Estimates from a network trained on simulations for materials that may not exist.

| compound | space group | case | theory | remark | result |
|---|---|---|---|---|---|
| amorphous (La0.82Al0.18)2O3 | - | - | ML-r²SCAN+rVV10 | a learned potential made the glass | mass density 5.85 g cm⁻³ |
| AuGa on top of Al2O3 | - | - | ML-r2SCAN | a learned potential made the glass | ideal work of separation with unrelaxed surfaces 0.84 J/m2 |
| Ca3 Ce2 P6 Zr1 | C2/m | - | ML-r2SCAN | - | me* 4.5 m0 |
| Be2 P2 Zn1 | P3m1 | antisite zinc on the phosphorus sublattice (Zn(P)) | ML-HSE06 | further charges may be stable | (1-/0) thermodynamic transition level above the valence band edge 0.73 eV |